Rough figures, taken from calculations and perturbed at random.

Using approximate HSE06 with spin–orbit coupling, we find that the shift of the electron barrier for substitutional B on Si site 3 (2 Ti, 1 Ge and 2 Si neighbors) in plane 1 of the amorphous Ti0.50(Si,Ge)0.50/Si0.5Ge0.5 interface (sample 16) is about 0.15 eV.
Estimated shift of the electron barrier for a substitutional selenium impurity at the a-Ti0.33(Si,Ge)0.67-on-Si0.5Ge0.5 contact (sample 4, atomic plane 3, Si site 2, first shell of 1 Ge and 3 Si) (approximate HSE06 with spin–orbit coupling): about -0.08 eV.
The short answer is that the approximate r2SCAN (VASP, relaxed) shift of the electron barrier for B for Si in plane 1 (site 1, with 2 Ge and 2 Si as neighbours) at a contact of amorphous Ti0.50(Si,Ge)0.50 on Si0.5Ge0.5, sample 13 is about 0.01 eV.
When Se for Si in the film (site 12, with 5 Ti and 3 Si as neighbours) at a contact of amorphous Ti0.50Si0.50 on Si, sample 24 is treated with approximate r2SCAN (VASP, relaxed), the shift of the electron barrier is about 0.08 eV.
In the case of silicon contacted by amorphous Co0.50Si0.50 (sample 1) with P in place of Si at site 1 of plane 5 (4 neighboring Si atoms), the shift of the electron barrier from approximate r2SCAN (Ansatz, unrelaxed) is -0.92 eV.
Based on approximate HSE06 with spin–orbit coupling, the shift of the electron barrier for As for Si in plane 4 (site 6, with 4 Si as neighbours) at a contact of amorphous Ti0.50Si0.50 on Si, wide sample 6 is estimated at -0.33 eV.
Approximate r2SCAN (VASP, unrelaxed, cells: 4, k points: 2) puts the shift of the electron barrier for B for Si in plane 2 (site 1, with 4 Si as neighbours) at a contact of amorphous Ti0.50Si0.50 on Si, sample 14 at about 0.16 eV.
Next is a substitutional sulfur impurity at the a-Ti0.33(Si,Ge)0.67-on-Si0.5Ge0.5 contact (sample 4, atomic plane 4, Si site 1, first shell of 1 Ge and 3 Si), where approximate r2SCAN (VASP, relaxed) puts the shift of the electron barrier at about -0.50 eV.
With approximate r2SCAN (VASP, unrelaxed, k points: 2), the shift of the electron barrier for substitutional B on Si site 3 (4 Ti and 2 Si neighbors) in layer 1 of the a-Ti0.50Si0.50/Si interface (sample 7) is about -0.04 eV.
Checked the approximate r2SCAN (Ansatz, on VASP's structure, k points: 4) shift of the electron barrier for a substitutional phosphorus impurity at the a-Ti0.50(Si,Ge)0.50-on-Si0.5Ge0.5 contact (sample 12, atomic plane 2, Si site 2, first shell of 2 Ge and 2 Si) and got about -0.59 eV.
The shift of the electron barrier that approximate r2SCAN (VASP, relaxed, force limit: 0.01) assigns to substitutional Se on Si site 3 (1 Ge and 3 Si neighbours) in plane 3 of the a-Ti0.50(Si,Ge)0.50/Si0.5Ge0.5 contact (wide sample 3) is -0.3 eV.
At the approximate HSE06 (Ansatz, unrelaxed) level, the shift of the electron barrier for silicon contacted by amorphous Ni0.50Si0.50 (sample 4) with Ga in place of Si at site 3 of plane 2 (4 neighboring Si atoms) is 0.34 eV.
The shift of the electron barrier for Sn for Si in plane 5 (site 1, with 4 Si as neighbours) at a contact of amorphous Ti0.50Si0.50 on Si, sample 23, according to approximate r2SCAN (VASP, relaxed), is 0.0 eV.
Result for S_Si in the film at the a-Ti0.50Si0.50/Si interface (wide sample 8, site 3, coordination: 6 Ti, 1 Si), approximate r2SCAN (VASP, relaxed) level, shift of the electron barrier: about 0.04 eV.
System: silicon contacted by amorphous Ti0.50Si0.50 (sample 17) with Sn in place of Si at site 1 of plane 3 (4 neighboring Si atoms); functional: approximate HSE06 with spin–orbit coupling; shift of the electron barrier: 0.2 eV.
